Estimates, from a fitted model

Columns: ML-estimated band gap [electronvolts]; ML-estimated formation enthalpy [eV/atom]; ML-estimated tensile modulus [gigapascals]; ML-estimated bulk modulus K [GPa]
TaAuO4: 2.36 -1.81 135 109
BiSeCl0.2I0.8: 1.27 -0.41 29.5 24.2
La1.23Bi0.77S3: 1.27 -1.64 77 61
Sm(AgO)3: 2.15 -1.46 65 96
KPHgSe4: 2.37 -0.55 24.4 19.1
K0.15Rb1.85SiF6: 9.60 -3.38 23.2 20.3
Cs2Be3S4: 4.30 -1.34 52 31.6
Zr0.85Hf0.15S2: 1.74 -1.76 62 38.6